{"formula": "amorphous Si65Ba35 oxynitride with 49% N", "xc": "ML-r2SCAN+rVV10", "remark": "a learned potential made the glass", "density [g/cm³]": 4.00}
{"formula": "non-crystalline Hf0.89P0.11", "xc": "ML-DFT-r2SCAN", "remark": "a learned potential made the glass", "density [g/cm³]": 13.32}
{"formula": "Sb0.17Te0.26Se0.57 glass", "xc": "ML-r2SCAN+rVV10", "remark": "a learned potential made the glass", "density [g/cm³]": 5.16}
{"formula": "amorphous Ga12Sb15S73", "xc": "ML-r2SCAN+rVV10", "remark": "a learned potential made the glass", "density [g/cm³]": 3.20}